{"compound": "intermetallic HfNi12AuZn2", "space_group": "I4/mmm", "method": "ML-r²SCAN", "shear modulus [GPa]": 82}
{"compound": "barium tin arsenide BaSnAs2", "space_group": "I-42d", "method": "ML-r²SCAN+rVV10", "shear modulus [GPa]": 16.1}
{"compound": "samarium nickel silicide SmNiSi", "space_group": "Pnma", "method": "ML-r²SCAN", "shear modulus [GPa]": 53}
{"compound": "calcium manganese molybdenum oxide CaMn4Mo2O9", "space_group": "P2/c", "method": "ML-r²SCAN+U", "shear modulus [GPa]": 50}